Within ML-r2SCAN, V_{Si}× in hexagonal YRh3Si2 (P6/mmm) (Si-rich regime) is found to have a defect formation enthalpy ΔHf of 2.55 eV.
Within ML-r2SCAN, a neutral O vacancy in GdCO3 (Pnma) (O-rich) is found to have a defect formation enthalpy ΔHf of 4.93 eV.